Machine-learning estimates, not calculations

ML-predicted HSE06 run on monoclinic HfO2, As on Hf's site next to interstitial Li (remark: shallow levels aren't counted) finished: position of the +2/0 level above the VBM = 3.03 eV